# ML estimates for known or invented materials (not simulated directly)

We ran ML-DFT-r2SCAN on Ag5PS4Br2 (Amm2) and found that its predicted bandgap energy is 1.54 eV.
We ran ML-r2SCAN+rVV10 on P21/c As2S3(010) on P21/c La2Si2O7(011) (remark: this method failed a lab check) and found that its work of separation per unit area is 0.40 J m-2.
When Zr6RhP (Pm-3) is calculated with ML-DFT-r2SCAN, the ΔEf is -0.54 eV atom⁻¹.
When a Ba(110) coating on Al-ended LiAlO2(101) is calculated with ML-r2SCAN+rVV10 with HSE06 band edges, the ΦBn is 1.80 eV.
When the (10-1) facet of Ni2ZrO4 (Pc) is calculated with ML-r2SCAN+U, the γ_surf is 1.45 J m-2.
We ran ML-DFT-HSE06 on Na2BaSe2 (Amm2) and found that its predicted bandgap energy is 3.16 eV.
When BaNiMo2S8 (P-1) is calculated with ML-r2SCAN+U, the shear modulus μ is 15.3 GPa.
We ran ML-r2SCAN+rVV10 on a-Si0.59Ta0.27Na0.14O0.752N0.782 (remark: a learned potential made the glass) and found that its Young's modulus of elasticity is 123 GPa.
When Cs3SrMo2O9 (Cm) is calculated with ML-DFT-r2SCAN, the predicted bandgap energy is 1.13 eV.
We ran ML-DFT-r2SCAN on Na2Li3Ti4Tl3H4F30 (C2) and found that its shear modulus μ is 10.1 GPa.
We ran ML-r2SCAN+rVV10 on P-3m1 BaMg2Bi2(0001) on I-42d ZnSnAs2(110) (remark: this method failed a lab check) and found that its work of separation per unit area is 0.76 J m-2.
We ran ML-r2SCAN+rVV10 on AgBiP2Se6 (R-3) (remark: without LO-TO splitting) and found that its highest-frequency Γ mode without LO–TO splitting is 456 cm-1.